Surrogate-model predictions

| Formula | Space group | System | Theory | Remark | Result |
|---|---|---|---|---|---|
| β-Si3N4 | - | Hf on Si's site next to Lu on Si's site | ML-estimated HSE06 | - | fixed-charge binding energy (q = -2) -0.23 eV |
| 3C-SiC | F-43m | Cl_C-Cl_i complex | ML-HSE06 | - | E_B (neutral) 1.99 eV |
| C | Fd-3m | V_C-N_i pair | ML-estimated HSE06 | - | binding energy, neutral complex from neutral partners 6.55 eV |
| monoclinic ZrO2 | - | Sc-on-Zr substitution directly beside a single Zr vacancy | ML-predicted HSE06 | - | binding energy at E_F = mid-gap -0.57 eV |
| bixbyite Y2O3 | - | C replacing an O atom paired with Fe substituting for Y | ML-estimated HSE06 | shallow levels aren't counted | thermodynamic charge transition level (0/-1) from the valence band 3.89 eV |
| low quartz (SiO2) | - | 1NN complex of interstitial Cu with K at an interstitial site | ML-predicted HSE06 | - | defect-pair binding energy for Cu_i(-1) + K_i(-1) → Cu_i–K_i(-2) 0.01 eV |
| cubic In2O3 | - | B on the In site paired with N substituting for O | ML-predicted HSE06 | shallow levels aren't counted | 0/-1 level, VBM-referenced 2.22 eV |
| θ-Al2O3 | - | complex of a Ba_Al substitution and substitutional Te on the O sublattice | ML-estimated HSE06 | - | binding energy (positive if they attract) (Ba_Al(+1) + Te_O(+2) → Ba_Al–Te_O(+3)) 3.17 eV |
| diamond cubic Si | Fd-3m | Ge substituting for Si as a nearest neighbour of a single Cl interstitial | ML-predicted HSE06 | - | binding energy of the complex formed via Ge_Si(0) + Cl_i(0) → Ge_Si–Cl_i(0) -0.05 eV |
| C-type Sc2O3 | - | Be on Sc's site next to a vacancy of Sc | ML-HSE06 | shallow levels aren't counted | transition level below conduction band (-1/-2) 3.75 eV |
| tetragonal SrTiO3 | - | complex of a single Cl atom replacing O and substitutional P on the O site at nearest-neighbour separation | ML-estimated HSE06 | - | pair binding energy (Cl_O(+1) + P_O(+1) → Cl_O–P_O(+2)) 0.05 eV |
| wurtzite AlN | P63mc | complex of a Fe atom occupying an Al site and O replacing a N atom | ML-HSE06 | - | reaction energy gain for Fe_Al(-1) + O_N(+1) → Fe_Al–O_N(0) 1.2 eV |
| 2H-MoS2 | P63/mmc | Nb-on-Mo substitution in the first coordination shell of the Ga_Mo substitutional defect | ML-estimated HSE06 | shallow levels aren't counted | -1/-2 thermodynamic level below the CBM 0.79 eV |
| HfO2 | Pca21 | S_O-Sr_Hf complex | ML-HSE06 | - | neutral binding energy 3.01 eV |
| orthorhombic Si2N2O | - | Fe on the Si site paired with O at a N site | ML-HSE06 | - | binding energy in the neutral charge state 5.24 eV |
| hexagonal BN | - | complex of Ba at a B site and interstitial H | surrogate HSE06 | shallow levels aren't counted | +1/0 level below the conduction band minimum 4.51 eV |